| formula | space group | theory | estimated band gap [eV] |
|---|---|---|---|
| Cr2Cu2Ag8Cl9F9 | P-1 | ML-DFT-r2SCAN | 0.65 |
| Ba2Sr2HfNb2S2O9 | Ibca | ML-r²SCAN+rVV10 | 1.55 |
| In2SnO5 | C2/c | ML-r²SCAN+rVV10 | 1.84 |
| LaThBe5Ga5 | P4mm | ML-DFT-r2SCAN | 0.00 |